Surrogate-model predictions

According to surrogate HSE06 hybrid DFT, the Fe-Cr pair (Fe_Ga–Cr_i) in gallium(III) nitride (GaN) (remark: shallow levels aren't counted) has a (+2/+1) charge transition level above the VBM of 1.2 eV.
According to surrogate HSE06 hybrid DFT, the Cr-Mn pair (Cr_i–Mn_i) in aluminum nitride (AlN) (remark: shallow levels aren't counted) has a (+4/+3) charge transition level above the VBM of 0.97 eV.
At the surrogate HSE06 hybrid DFT level, the Ga-Zn pair (Ga_Ge–Zn_Ge) in germanium (Ge) (remark: shallow levels aren't counted) shows a (-2/-3) charge transition level above the VBM of 0.5 eV.
At the surrogate HSE06 hybrid DFT level, the Be-Sr pair (Be_Hf–Sr_Hf) in monoclinic hafnium dioxide [P21/c, #14] (remark: shallow levels aren't counted) shows a (-1/-2) charge transition level above the VBM of 1.36 eV.
According to estimated HSE06 hybrid DFT, the Ca-Mg pair (Ca_Ga–Mg_Ga) in gallium(III) arsenide (GaAs) (remark: shallow levels aren't counted) has a (0/-1) charge transition level above the VBM of 0.07 eV.
According to surrogate HSE06 hybrid DFT, the Mn-F pair (Mn_Al–F_i) in theta-aluminium oxide (remark: shallow levels aren't counted) has a (0/-1) charge transition level above the VBM of 2.38 eV.
At the surrogate HSE06 hybrid DFT level, the Cr-Mn pair (Cr_i–Mn_i) in zinc(II) oxide (ZnO) (remark: shallow levels aren't counted) shows a (+1/0) charge transition level above the VBM of 2.42 eV.
According to ML-predicted HSE06 hybrid DFT, Hf on Si's site next to S on O's site in α-quartz SiO2 [P3221] (remark: shallow levels aren't counted) has a (+3/+2) charge transition level above the VBM of 0.47 eV.